Approximate values from a learned model for materials that may not exist (not calculations).

formula, space group, case, theory, remark, result
lead mercury sulfide PbHgS2, R-3m, -, ML-DFT-HSE06, -, estimated VBM–CBM gap 0.71 eV
double perovskite strontium yttrium ruthenate, -, "neutral ruthenium vacancy, in the ruthenium-rich limit", ML-DFT-r2SCAN, -, E_form 9.97 eV
AuLaOSe, P4/nmm, "nitrogen substitutional on selenium, under the most favorable growth conditions for the defect", ML-r²SCAN with HSE06 band edges, further charges may be stable, midgap formation energy 4.12 eV
ZrAg–AlGaSb2(110) interface, -, -, ML-DFT-r2SCAN, -, γ_int -0.16 J/m2
Fe2CoCu2Pt7Rh2, Pm, -, ML-DFT-r2SCAN, -, unscreened plasma frequency 4.31 eV
NiAg2GeS4(001) surface, P-42m, -, ML-DFT-r2SCAN, -, surface formation energy 0.39 J/m2
HfCoB4, P6/mmm, (11-24) surface, ML-DFT-r2SCAN, -, workfunction 4.41 eV
amorphous Si82B18 oxynitride with 85% N, -, -, ML-DFT-r2SCAN, a learned potential made the glass, low-frequency dielectric constant 7.6
Ge2S, Cmcm, "neutral sulfur vacancy, in the sulfur-rich limit", ML-DFT-r2SCAN, -, E_form 2.09 eV
Zn3As3Rh2Au7, Immm, -, ML-DFT-HSE06, -, estimated VBM–CBM gap 0.00 eV
barium magnesium tantalum silicide BaMg4Ta8Si7, P4/mmm, -, ML-DFT-r2SCAN, -, bulk elastic modulus 88 GPa
radium uranium iridium oxide Ra2UIrO6, Fm-3m, -, ML-r²SCAN+U, -, effective mass of electrons 7.4 m_e
WSi2–CdTe(001) interface, -, -, ML-DFT-r2SCAN, -, γ_int 2.06 J/m2
TiTe2–1L-h-BN interface, -, -, ML-r²SCAN+rVV10, -, unrelaxed work of adhesion 0.25 J/m2
Ru alloyed with Rh (T = 650 K), -, -, ML-DFT-r2SCAN, -, Gibbs energy of GB segregation -0.19 eV
Sc(0001)–1L-GaS interface, -, -, ML-r²SCAN+rVV10, -, unrelaxed work of adhesion 5.98 J/m2